Formula  Symmetry  Method  Bulk modulus [GPa]
KAc(SO4)2  P-1  ML-DFT-r2SCAN  49
Os2Ge3  Pbcn  ML-r2SCAN+rVV10  203